# Output of a DFT surrogate for possibly hypothetical materials (not calculations)

amorphous Zn73Sb22Al5 oxide / ML-r²SCAN+rVV10 (remark: a learned potential made the glass) / Young's modulus: 98 GPa
amorphous Al76N13Zr11 oxide / ML-r²SCAN+rVV10 (remark: a learned potential made the glass) / Young's modulus: 156 GPa
a-Bi0.63Ge0.37O1.69 / ML-r²SCAN+rVV10 (remark: a learned potential made the glass) / Young's modulus: 50.3 GPa
a-P0.41Zr0.37Si0.22O2.21 / ML-r²SCAN+rVV10 (remark: a learned potential made the glass) / Young's modulus: 69 GPa
amorphous Si86Bi14 oxynitride with 66% N / ML-r²SCAN+rVV10 (remark: a learned potential made the glass) / Young's modulus: 162 GPa
Fe0.66B0.19P0.15 amorphous alloy / ML-r2SCAN (remark: a learned potential made the glass; the modulus is about 15% above a fully relaxed glass's) / Young's modulus: 173 GPa
a-Se0.45Sb0.26Te0.2Ge0.09 / ML-r²SCAN+rVV10 (remark: a learned potential made the glass) / Young's modulus: 18.3 GPa
a-GaInAlOx (Ga:In:Al = 46:39:15) / ML-r²SCAN+rVV10 (remark: a learned potential made the glass) / Young's modulus: 114 GPa
a-Se0.37Te0.34Si0.2P0.09 / ML-r²SCAN+rVV10 (remark: a learned potential made the glass) / Young's modulus: 14.6 GPa
a-Se0.76P0.24 / ML-r²SCAN+rVV10 (remark: a learned potential made the glass) / Young's modulus: 13.7 GPa
amorphous silicon lanthanum aluminum oxynitride (Si0.67La0.28Al0.05O1.523N0.208) / ML-r²SCAN+rVV10 (remark: a learned potential made the glass) / Young's modulus: 84 GPa
a-Zn0.74Ge0.14Lu0.12O1.2 / ML-r²SCAN+rVV10 (remark: a learned potential made the glass) / Young's modulus: 90 GPa